Estimates, from a fitted model

# ML-estimated band gap [eV]; ML-estimated Debye temperature [kelvin]; ML-estimated average atomic volume [Å³ per atom]; ML-estimated coefficient of thermal expansion [10⁻⁶/K]; ML-estimated rigidity [GPa]
K2Mn3Te4, 1.84, 154, 31.9, 20.8, 9.7
InN0.07P0.93, 1.10, 299, 24.7, 4.8, 33.9
Ba3FeS3.9O0.1Cl, 1.69, 231, 27.4, 15.6, 20.1
Mg3Na2Ge2S8, 3.33, 314, 21.9, 14.5, 19.6
P0.2V0.8OCl, 1.83, 289, 17.21, 15.0, 22.4
monoclinic Na5.85Tl0.15Sn2Se7 (#15), 2.07, 184, 27.6, 25.2, 9.9
KSmSe2, 2.95, 230, 29.9, 16.6, 23.5
Sr2Cu0.06Mn0.94WS6, 1.50, 255, 22.6, 12.3, 23.5